Calculated results with some random noise added

approximate HSE06 predicts that Al on Hf's site next to Y on Hf's site in o-HfO2 (Pca21) has a binding energy when E_F lies at mid-gap of 0.27 eV. approximate HSE06 gives Ga on Si's site next to interstitial C in diamond cubic Si a binding energy of the -1 complex of 0.19 eV. approximate HSE06 predicts that a complex of substitutional O on the C site and a single C vacancy at nearest-neighbour separation in C (Fd-3m) has a thermodynamic charge transition level (0/-1) from the valence band of 2.89 eV. approximate r2SCAN predicts that the Sn interstitial in charge state +2 in SiC (P63mc) (4H) has an energy barrier for diffusion (excluding formation) (within the (0 0 1) plane) of 4.19 eV. approximate r2SCAN predicts that B migration by the interstitial mechanism in ZrSiO4 (I41/amd) (zircon-type, charge -1) has a migration enthalpy (in all three dimensions) of 1.8 eV. approximate r2SCAN gives Zn in interstitial configuration with charge 0 in AlAs (F-43m) (zinc-blende) an energy barrier for diffusion (excluding formation) (in all three dimensions) of 1.11 eV. approximate HSE06 predicts that Al on Zr's site next to Ta on Zr's site in monoclinic ZrO2 has a charge-neutral pair binding energy of 4.36 eV. approximate HSE06 predicts that a Ti_Al substitution beside Ge in place of one Al atom in α-Al2O3 (remark: some electrons of Ge_Al–Ti_Al(-3) may be the host's own) has a thermodynamic charge transition level (-2/-3) from the valence band of 8 eV. approximate HSE06 gives the N_B-V_B pair in h-BN (P63/mmc) (remark: v_B can rearrange into a lower defect) a binding energy of the pair in charge state -2 of 1.27 eV. approximate HSE06 gives Si replacing a Sc atom next to a missing O atom in bixbyite Sc2O3 a ε(+3/+2) above the valence band maximum of 3.37 eV. approximate HSE06 gives a vacancy of Be next to interstitial H in wurtzite BeO (P63mc) a charge-neutral pair binding energy of 7.48 eV. approximate HSE06 gives O occupying one P site and a vacant In site on neighbouring sites in ZB InP (remark: O_P–v_In can rearrange into a lower defect) a 0/-1 transition level relative to the CBM (downward) of 0.92 eV.